Q: What does ML-r²SCAN give for Zn2Sc2Y (P3)?
A: The plasma frequency ωp is 1.78 eV.

Q: What does ML-r2SCAN with HSE06 band edges give for Al at the Zr position (Al_Zr) in ZrCuNaS3 (Cmcm) (at the defect's most favorable μ limit) (remark: further charges may be stable)?
A: The formation energy for EF in the middle of the band gap is 0.87 eV.

Q: What does ML-r²SCAN give for amorphous SiO2/HfO2 with an oxide layer of 75% Ho and 25% B (remark: a learned potential made the glass; this method failed a lab check; the HfO2 is largely crystalline)?
A: The ΔVT is -0.279 V.

Task: estimate the ML-r2SCAN+rVV10 result for monolayer h-BN on MoSi2(110).
Answer: ideal work of separation (unrelaxed) 0.36 J/m^2